The following values are all machine-learning estimates of the named functional's results, rather than calculations or measurements. Some random noise has been added.

ML-predicted hybrid DFT (HSE06) | a titanium vacancy defect next to lithium in an interstitial position (Vac_{Ti}–Li_{i}) in tetragonal strontium titanium oxide (I4/mcm) | binding energy of the complex (neutral defects, > 0 is attractive) | 5.7 eV
Evaluating the binding energy (positive if they attract) (between neutral defects) for an interstitial Pd atom adjacent to Hf incorporated on the Ga sublattice in GaN with ML-predicted hybrid DFT (HSE06) gives about 1.0 eV.
The association energy for neutral pair from neutral constituents (positive means attraction) that ML-predicted hybrid DFT (HSE06) assigns to the V_O-Mo_Ge complex in α-quartz GeO2 (P3121, trigonal) is about 2.16 eV.
With the ML-predicted hybrid DFT (HSE06) functional, the Eb (neutral pair from neutral constituents, energy cost of separating the pair) for Te on N's site next to W on Al's site in wurtzite AlN (P63mc) works out to about 0.9 eV.
ML-predicted hybrid DFT (HSE06) predicts the Eb (positive means attraction) for neutral pair from neutral constituents for a Nb(i)-Na(i) pair in 4H-SiC to be 1.9 eV.
The binding energy of the complex for neutral defects (positive if bound) that ML-predicted hybrid DFT (HSE06) assigns to La on Ti's site next to Y on Sr's site in tetragonal SrTiO3 (I4/mcm) is about 3.2 eV.
